Machine-learning estimates, not calculations

At the ML-estimated HSE06 level, Ga on Si's site next to Sn on Si's site in α-quartz SiO2 [P3221] (remark: shallow levels aren't counted) shows a transition level above valence band (+1/0) of 0.16 eV.
According to surrogate HSE06, the Be-S pair (Be_i–S_Si) in c-elemental silicon (remark: shallow levels aren't counted) has a transition level above valence band (+1/0) of 0.74 eV.